Li2NiO2 (Cmc21); ML-r²SCAN+U; intensity of the strongest IR band: 753 km/mol
Ti5Co6Zn (Immm); ML-r2SCAN; percentage of solar radiation absorbed by an opaque slab: 47.5 %
IrPdPtV intermetallic (Pmmm); ML-r2SCAN; second-order elastic constant C13: 197 GPa
cubic CaF₂(111)/rhombohedral BaNiF₆(101̄0) interface; ML-r²SCAN+rVV10 with HSE06 band edges; conduction-band edge of CaF₂ above that of BaNiF₆: 5.98 eV
InCS₃ (P3̄1m); ML-r²SCAN+rVV10; effective mass of holes in the a–b plane: 1.35 m₀
rubidium potassium magnesium chloride (Rb₃KMg₂Cl₈) (P3̄m1); ML-r²SCAN+rVV10 and r²SCAN; αh: 15.3
zinc copper silicide (Zn₂Cu₃Si) (R3̄m); ML-r2SCAN; dielectric loss factor ε″ at 633 nm wavelength: 29.3
nickel tin fluoride (NiSnF₆) (R3̄); ML-r²SCAN+U; molecular-field ordering temperature: 4.7 K